Properties predicted by machine learning for real and hypothetical materials

With ML-DFT (r2SCAN), we obtain for Ca2Si2S5(SH)2·H2S (Fdd2) a rigidity modulus of 14 GPa.